(013)-oriented CuBaGe surface in Pnma, #62 | ML-RPBE | adsorption energy of H by RPBE -0.32 eV